ML-r2SCAN+rVV10 gives Y$_4$AsS$_3$ (Pm-3m, No. 221) a reflectance at a wavelength of 633 nm of 62 %.

ML-r2SCAN+rVV10 gives Nb$_5$GeZn$_2$ (P4/mmm, No. 123) a cohesive energy E$_c$ of 5.3 eV atom⁻¹.

ML-r2SCAN shifted to the HSE06 gap predicts that SrCa$_2$TeO$_6$ (P2$_1$, No. 4) has a long-wavelength refractive index of 1.8.

ML-r2SCAN + SOC predicts that ScAgS2 (Imma) has a r2SCAN gap with SOC of 1.1 eV.

ML-r2SCAN+rVV10 predicts that Ba$_2$ZnTiO (P2$_1$/m, No. 11) has a reflectance at a wavelength of 650 nm of 46 %.

ML-r²SCAN gives Mg24TiB8W3 (I-4m2) a solar absorptance of an opaque sample of 32 %.

ML-r²SCAN gives NaGdHf$_2$S$_6$ (C2/m, No. 12) an elastic modulus of 54 GPa.

ML-r2SCAN+rVV10 gives TlEuTeS4 (C2/c) an estimated E$_g$ (with SOC) of 0.0 eV.

ML-r2SCAN+rVV10 predicts that Ba$_2$InAg$_3$Bi$_4$ (P-4m2, No. 115) has a magnetic moment of 0.00 μB per atom.

ML-r2SCAN+rVV10 predicts that Ce$_3$ZnTe (C2/m, No. 12) has an electronic DOS g(E$_F$) of 0.9 per eV per atom.

ML-r2SCAN+rVV10 gives cubic ZnSe(110) on a CaHfO$_3$(001) [Pnma] substrate a dipole potential step across the interface of 1.3 eV.

ML-r2SCAN+rVV10 gives YC (I4/mmm, No. 139) a maximum phonon frequency of 988 1/cm.

ML-r2SCAN+rVV10 gives La$_5$Ga$_2$Bi (I4/mcm, No. 140) an ε″ (interband, 1.5 eV) of 23.

ML-r²SCAN predicts that Sr9Zn4Si3Os5 (Immm) has a spin polarization at E$_F$ of -1 %.

ML-r2SCAN+rVV10 gives BaSrMg$_4$P$_4$ (10-10) (P-3m1, No. 164) an average surface stress (f$_{xx}$ + f$_{yy}$)/2 (positive in tension) of -0.1 N/m.

ML-r2SCAN+rVV10 with HSE06 band edges predicts that Fm-3m CaF2(110) on P-31m CaSb2O6(10-12) has a CBO (CaF$_2$ relative to CaSb$_2$O$_6$) of 3.1 eV.